Estimated by a model fitted to DFT

| compound | method | work of separation [J/m²] |
|---|---|---|
| P41212 SiO2(101)/P63mc CdSe(0001)A interface | ML-predicted r2SCAN+rVV10 | 1.39 |
| P4/mmm TiAl(110) on Fm-3m TiC(100) | ML-predicted r2SCAN+rVV10 | 2.79 |